ML-r2SCAN+rVV10 predicts that Ir(001)/TaC(001) (rock salt type) (remark: this method failed a lab check) has a min(W_sep, 2γ_metal) of 4.2 J/m2.